Estimates, from a fitted model

Under ambient conditions, KTmS2O8 has an ML-estimated band gap of 7.5 electron volts.
Sr2LuCrTe5 — ML-estimated band-gap energy: 0.59 eV
Example 2.3. K0.92Cs0.08ScW2O6 has an ML-estimated band gap of 1.39 eV.
Recall: the ML-estimated fundamental gap of Sm<sub>5</sub>Ge<sub>3</sub>S<sub>13</sub> is 2.97 electron volts.
Working with HoV<sub>2</sub>O<sub>3</sub>? Remember its ML-estimated bandgap is 1.44 electron volts.
What's the ML-estimated band gap energy of Na<sub>2</sub>Ge<sub>2</sub>Zn<sub>3</sub>S<sub>8</sub>? It's 3.16 eV.
Sr<sub>0.7</sub>Ca<sub>0.3</sub>Ta<sub>2</sub>P<sub>2</sub>O<sub>11</sub> has a room-temperature ML-estimated fundamental gap of 4.2 eV.
The ML-estimated fundamental band gap of Si(TeO<sub>3</sub>)<sub>2</sub> is of order 4.58 eV.
It is known that Fe2.41Al0.27C0.09O4 has an ML-estimated band gap of 1.91 electronvolts.
The ML-estimated band gap of TaO2H is roughly 4.05 eV.
Cu<sub>0.5</sub>Sr<sub>0.5</sub>MnGe<sub>2</sub>O<sub>6</sub> has an ML-estimated bandgap of 2.11 electron volts at room temperature.
Students should remember that GdO<sub>66</sub> has an ML-estimated fundamental gap of 4.6 eV.
Correction: the ML-estimated forbidden gap of Tb4GaBi0.1Sb0.9S9 (Aea2) is 2.35 electronvolts.
RT ML-estimated band gap energy of TaMn2GaTe6: 0.32 eV
The ML-estimated band gap energy of MgCoP2O7 takes the value 4.77 eV.
Panel (b): Y1.4Al0.6O3, room-temperature ML-estimated band gap 6.2 eV.